ML-r²SCAN predicts that Sn₁₅GeS₃₂ (space group R3̄m, #166) has an energy of formation of -0.46 eV per atom.
ML-r²SCAN+U+rVV10 gives Tl₃SrBr₇ (space group C2, #5) an energy of formation of -1.16 eV per atom.
ML-r²SCAN+U predicts that ZnIn2O4 (space group P-3) has an energy of formation of -1.75 eV per atom.
ML-r²SCAN gives KCdAlTe₃ (space group C2/c, #15) an energy of formation of -0.79 eV per atom.
ML-r²SCAN predicts that AlGa₃Bi₃BO₁₂ (space group C2/m, #12) has an energy of formation of -1.98 eV per atom.
ML-r²SCAN+rVV10 predicts that Ta₂₁BiPd₅Se₅S₆ (space group C2/m, #12) has an energy of formation of -0.61 eV per atom.
ML-r²SCAN+rVV10 gives TlSb₃S₅ (space group P2₁/c, #14) an energy of formation of -0.37 eV per atom.
ML-r²SCAN predicts that Pb₂PuTeO₈ (space group P2₁/c, #14) has an energy of formation of -1.82 eV per atom.
ML-r²SCAN+rVV10 gives Cs₂YCuBr₆ (space group Fm3̄m, #225) an energy of formation of -1.80 eV per atom.
ML-r²SCAN gives Al₁₁Ga₃Ni₁₆Au₂ (space group P2₁/m, #11) an energy of formation of -0.51 eV per atom.
ML-r²SCAN+rVV10 gives KBiTeSe (space group P21/m) an energy of formation of -0.81 eV per atom.
ML-r²SCAN gives Bi16Fe7InSn8Se32 (space group I-42m) an energy of formation of -0.34 eV per atom.